Estimated by a model fitted to DFT

ML-r2SCAN+rVV10 gives BaSnO3(110) covered by ScAl3(110) (remark: this method failed a lab check: work of separation) a work of separation of 2.93 J/m².